formula, space group, case, functional, remark, result
monoclinic Mn₂AsTe, "C2, No. 5", -, ML-r2SCAN, -, bulk elastic modulus 35.2 GPa
tetragonal palladium, "I4₁/amd, No. 141", dilute Hf dopant, ML-r2SCAN, -, heat of solution with respect to the pure elemental solute -3.79 eV
monoclinic CoAl₄B₂O₁₀, "P2₁/c, No. 14", T/K = 300, ML-r2SCAN+U, -, isotopically pure lattice thermal conductivity 13.4 W/(m K)
ZnTe(110) (F4̄3m) deposited on RbTmO₂(101̄4) (R3̄m), -, -, ML-r2SCAN+rVV10 with HSE06 band edges, 4f levels left out, VBM of ZnTe relative to RbTmO₂ 1.16 eV
amorphous Ge₀.₆Y₀.₄O₀.₉₅₇N₀.₅₆₂, -, -, ML-r2SCAN, a learned potential made the glass, energy of formation per atom -2.10 eV per atom
tetragonal LiPuMo₂O₈, "I4̄, No. 82", -, ML-r2SCAN, -, enthalpy of formation -2.56 eV per atom
In0.1875Al0.8125N/In0.0625Al0.875Ga0.0625N on ZnO(10−10), -, -, ML-HSE06+SOC, this method failed a lab check, CBM of In₀.₀₆₂₅Al₀.₈₇₅Ga₀.₀₆₂₅N relative to In₀.₁₈₇₅Al₀.₈₁₂₅N 0.47 eV
cubic ScBa, "Pm3̄m, No. 221", -, ML-r2SCAN, -, bulk resistivity at room temperature 87 μΩ-cm
Sc2LiB2O2, R-3m, -, ML-r2SCAN, -, enthalpy of formation -2.12 eV per atom
monoclinic Tm(OH)₂Cl, "P2₁/m, No. 11", (100) slab, ML-r2SCAN, 4f levels left out, IP 7.53 eV
MgF2, P-3m1, (0001) surface, ML-r2SCAN+D4, -, IP 9.98 eV
triclinic Ca₆Y₃Al₂Tc₃O₂₁, "P1̄, No. 2", -, ML-HSE06, -, estimated band gap Eg 1.17 eV